Estimated by a model fitted to DFT

| Compound | Functional | Remark | Ideal work of separation (W_sep) [J/m2] |
|---|---|---|---|
| Nb3Ge(110) [Pm-3n] on an InTe(110) [Fm-3m] substrate | ML-r2SCAN+rVV10 | - | 2.5 |
| MoTe2(001) [P21/m] on a Ca3GeO(121) [Imma] substrate | ML-r2SCAN+rVV10 | this method failed a lab check: work of separation | 0.83 |